Estimates for ideal, clean interfaces

[ML-estimated r2SCAN+rVV10] Ti3Ge(110) (I-4) grown on Cr(100) (Im-3m): work of separation = 2.85 J/m²
[ML-estimated r2SCAN+rVV10] Mo5Ge3(101) (I4/mcm) grown on MoO2(010) (P2_1/c): work of separation = 2.11 J/m²